Formula, Method, Remark, Estimated band gap energy by the Tauc method [eV]
glassy La-O-N (N/(N+O) = 0.64), ML-r2SCAN with HSE06's shift, a learned potential made the glass; this method failed a lab check, 2.50
glassy lanthanum boron oxide (B/(La+B) = 0.34), ML-r2SCAN with HSE06's shift, a learned potential made the glass; this method failed a lab check, 5.57
"glassy B-Hf-O-N (cation ratio B:Hf = 74:26, N/(N+O) = 0.14)", ML-r2SCAN with HSE06's shift, a learned potential made the glass; this method failed a lab check, 5.14
glassy YSrLiOx (Y:Sr:Li = 47:34:19), ML-r2SCAN with HSE06's shift, a learned potential made the glass; this method failed a lab check, 4.62
glassy bismuth hafnium oxide (Hf/(Bi+Hf) = 0.03), ML-r2SCAN with HSE06's shift, a learned potential made the glass; this method failed a lab check, 2.94
amorphous La84Co16 oxide, ML-r2SCAN with HSE06's shift, a learned potential made the glass; this method failed a lab check, 4.17
"glassy Hf–As–Te (12 at.% Hf, 12 at.% As and 76 at.% Te)", ML-r2SCAN with HSE06's shift, a learned potential made the glass; this method failed a lab check, 0.76
glassy HfLaYGaOx (Hf:La:Y:Ga = 34:30:20:16), ML-r2SCAN with HSE06's shift, a learned potential made the glass; this method failed a lab check, 5.32
"glassy aluminum tantalum niobium oxide (Ta/(Al+Ta+Nb) = 0.08, Nb/(Al+Ta+Nb) = 0.02)", ML-r2SCAN with HSE06's shift, a learned potential made the glass; this method failed a lab check, 4.94
"glassy Hf-Nb-O-N (cation ratio Hf:Nb = 92:8, N/(N+O) = 0.18)", ML-r2SCAN with HSE06's shift, a learned potential made the glass; this method failed a lab check, 3.65
glassy germanium silicon oxide (Ge0.77Si0.23O2), ML-r2SCAN with HSE06's shift, a learned potential made the glass; this method failed a lab check, 5.20
amorphous P17Te83, ML-r2SCAN with HSE06's shift, a learned potential made the glass; this method failed a lab check, 0.50
amorphous As19Sb16Te35Se30, ML-r2SCAN with HSE06's shift, a learned potential made the glass; this method failed a lab check, 0.89
"glassy phosphorus titanium lutetium oxide (Ti/(P+Ti+Lu) = 0.17, Lu/(P+Ti+Lu) = 0.07)", ML-r2SCAN with HSE06's shift, a learned potential made the glass; this method failed a lab check, 4.26
"glassy Ga–Ge–As–Te (5 at.% Ga, 9 at.% Ge, 18 at.% As and 68 at.% Te)", ML-r2SCAN with HSE06's shift, a learned potential made the glass; this method failed a lab check, 0.67
"glassy Hf-Si-Sr-O-N (cation ratio Hf:Si:Sr = 36:33:31, N/(N+O) = 0.05)", ML-r2SCAN with HSE06's shift, a learned potential made the glass; this method failed a lab check, 5.22